Surrogate-model predictions

compound; method; work of separation [J/m²]
Cmc2_1 dicesium trisulfide (110)/P-3m1 praseodymium oxyselenide (0001) stack; ML-estimated r2SCAN+rVV10; 0.34
Pm-3m TbZn(110)/Fm-3m vanadium nitride (100) stack; ML-estimated r2SCAN+rVV10; 2.43